formula & space group & system & functional & mean electron effective mass [electron masses] \\
\hline
Li15Ta2Nb3O15 & P21/c & - & ML-DFT-r2SCAN & 1.93 \\
GeP & P$\bar{3}$c1, #165 & carriers: electrons & ML-HSE06 with spin-orbit coupling where it matters, over all directions & 0.32 \\
K$_{3}$TaTeSe$_{3}$ & R3m, #160 & - & ML-r²SCAN+rVV10 & 1.47 \\
C30H28CuN8O6S2 & P-1 & - & ML-r²SCAN+rVV10 & 23.3 \\
Sr$_{2}$CaMoO$_{6}$ & P2$_{1}$, #4 & - & ML-DFT-r2SCAN & 1.63 \\
Sr$_{3}$ZnTiWO$_{9}$ & P6$_{3}$mc, #186 & - & ML-DFT-r2SCAN & 2.09 \\
K3Rb3H2Cl4 & Cc & - & ML-r²SCAN+rVV10 & 0.88 \\
Mn$_{2}$Ag$_{6}$Sn$_{5}$Br$_{20}$ & Fm$\bar{3}$m, #225 & - & ML-r²SCAN+U & 0.51 \\
BaLaGa$_{3}$O$_{7}$ & P2$_{1}$, #4 & - & ML-DFT-r2SCAN & 0.42 \\
IrSiO$_{4}$ & I4$_{1}$/a, #88 & - & ML-DFT-r2SCAN & 5.1 \\
K$_{8}$Cd$_{2}$Sb$_{2}$Te$_{3}$ & R$\bar{3}$m, #166 & - & ML-r²SCAN+rVV10 & 0.31 \\
Sr$_{2}$Sb$_{2}$O$_{2}$S$_{3}$ & C2/m, #12 & - & ML-DFT-r2SCAN & 0.39 \\
Cs4Ge2Te3S3 & C2/m & - & ML-DFT-r2SCAN & 1.19 \\
Dy$_{2}$OSe$_{2}$ & Pnma, #62 & - & ML-DFT-r2SCAN & 0.68 \\
CdFe$_{2}$Ni$_{2}$Cl$_{10}$ & P$\bar{1}$, #2 & - & ML-r²SCAN+U+rVV10 & 14.0 \\
B$_{5}$As$_{3}$S$_{3}$ & P$\bar{4}$2m, #111 & - & ML-r²SCAN+rVV10 & 0.38 \\
NaSH·H$_{2}$O & C2/m, #12 & - & ML-r²SCAN+rVV10 & 0.46 \\
terbium tantalate (TbTaO4) & C2/c & - & ML-DFT-r2SCAN & 1.55 \\
SrO3 & Aea2 & - & ML-HSE06 with spin-orbit coupling where it matters, over all directions & 1.10 \\
C$_{8}$H$_{5}$IF$_{3}$N$_{3}$ & P2$_{1}$/m, #11 & - & ML-r²SCAN+rVV10 & 4.8 \\
LiRhGe$_{2}$O$_{7}$ & Cm, #8 & - & ML-r²SCAN+U & 7.0 \\
N$_{9}$H$_{15}$GdO$_{12}$ & C2/m, #12 & - & ML-r²SCAN+rVV10 & 12.7 \\
Rb$_{2}$(H$_{3}$AsO$_{4}$)(SO$_{4}$) & Pc, #7 & - & ML-DFT-r2SCAN & 0.63 \\
CaHgSi2As4 & P-1 & - & ML-DFT-r2SCAN & 0.33 \\